1. orthorhombic LaSi2 [Cmcm, no. 63], neutral Vac_La defect, La-rich: ML-r2SCAN defect formation energy 3.93 eV
2. non-crystalline Hf0.33Te0.21Se0.46: ML-r²SCAN+rVV10 (remark: a learned potential made the glass) formation energy E_f -1.12 eV atom⁻¹
3. C22H18N2O4 [P-1]: ML-r²SCAN+rVV10 effective mass of electrons 5.9 m0
4. PbGd8O13 [P21/m]: ML-r2SCAN effective mass of electrons 1.26 m0
5. monoclinic CH6FeN10 [P2_1/c, no. 14]: ML-r²SCAN+rVV10 valence-band hole effective mass 9.0 m0
6. Tl3Nb–amorphous hafnium oxide interface: ML-r2SCAN (remark: a learned potential made the glass; this method failed a lab check) effective work function (EWF) 3.87 eV
7. tetragonal ScMg2Pt2 [I4/mmm, no. 139]: ML-PBEsol formation energy per atom -0.81 eV atom⁻¹
8. monoclinic ZrAu6Zn [C2/m, no. 12]: ML-r2SCAN predicted band gap E_g 0.00 eV
9. Na7LiTa8F48 [R-3], interstitial Na: ML-r²SCAN with HSE06 band edges (remark: further charges may be stable) (0/+1) donor level above the valence band 6.92 eV
10. double perovskite Ca2ScSbO6, Mg_Sc defect: ML-r²SCAN with HSE06 band edges (remark: further charges may be stable) (−1/0) acceptor level above the valence band 1.08 eV
11. TiTe3O8 [Ia-3]: ML-r2SCAN effective mass of electrons 2.36 m0
12. MgCu2 in contact with β-Ga2O3(100): ML-r²SCAN with HSE06 band edges (remark: this method failed a lab check) electron barrier height 0.21 eV
13. hexagonal Li5Ge2B12 [P6_3/mcm, no. 193]: ML-r2SCAN formation energy per atom -0.17 eV atom⁻¹
14. hexagonal NdFeGe (11-21) [P-62m, no. 189]: ML-RPBE adsorption energy of atomic hydrogen at the GGA-RPBE level -0.82 eV
15. ML h-BN on a zirconium ditelluride electrode: ML-r²SCAN+rVV10 work of separation without relaxation 0.25 J/m2
16. monoclinic Ba3Mn2SiSb8 [Cc, no. 9]: ML-r²SCAN+rVV10, quasi-harmonic to first order mean linear thermal expansion coefficient at room temperature from r2SCAN 16.7 ×10⁻⁶ K⁻¹
17. hexagonal Ga2Bi2TeSe3S [P-6m2, no. 187]: ML-DD-r²SCANH with spin-orbit coupling predicted band gap E_g 0.66 eV
18. triclinic Na6Ti2O7 [P-1, no. 2]: ML-r2SCAN predicted band gap E_g 3.96 eV
19. Bi in the Ru matrix (T = 550 K): ML-r2SCAN free energy of solute segregation to grain boundaries -1.06 eV
20. tetragonal Nb4Co4Si7 (001) [I4/mmm, no. 139]: ML-r2SCAN adsorption energy of OH calculated with the r²SCAN functional -1.28 eV
21. monoclinic TiBe14Zn2Si7O32 [P2/c, no. 13]: ML-HSE06 high-frequency dielectric constant ε_∞ 2.84
22. tetragonal MnLa5S8 [P4_222, no. 93]: ML-r²SCAN+rVV10 shear modulus 29.9 GPa
23. Al0.0625Ga0.9375Sb/In0.25Ga0.75As0.5625Sb0.4375 interface, coherently strained to (110)-oriented GaSb: ML-HSE06+SOC (remark: this method failed a lab check) conduction-band offset (second layer minus the first layer) -0.72 eV
24. amorphous As16Ge5Se48Te31: an ML model of a learned potential mass density (ρ) 4.73 g/cm^3
25. tetragonal NiTa2O6 (110) [P4_2/mnm, no. 136]: ML-RPBE adsorption energy of atomic hydrogen at the GGA-RPBE level -0.97 eV
26. cubic Pr6Nd4Hf10O35 [Fd-3m, no. 227], neutral Vac_O defect, O-rich: ML-r2SCAN defect formation energy 6.06 eV
27. SrAgTeF [P4/nmm], (102) surface, from the bulk band edges: ML-HSE06 ionization potential (IP) 4.59 eV
28. orthorhombic RbCdScS3 [Cmcm, no. 63]: ML-r2SCAN effective mass of electrons 1.45 m0
29. monoclinic K3Au3Ge [C2/m, no. 12], neutral Vac_K defect, K-rich: ML-r2SCAN defect formation energy 1.33 eV
30. orthorhombic SrBr2 [Pnnm, no. 58]: ML-r²SCAN+rVV10 (remark: without LO-TO splitting) highest phonon wavenumber at q = 0 (without LO–TO splitting) 163 1/cm
31. triclinic MgZn2Be2Te5 [P1, no. 1]: ML-r²SCAN+rVV10 effective mass of electrons 0.44 m0
32. InAs0.6875P0.3125/In0.625Al0.375P interface, coherently strained to (110)-oriented InP: ML-HSE06+SOC (remark: this method failed a lab check) valence-band offset (first layer minus the second layer) 0.53 eV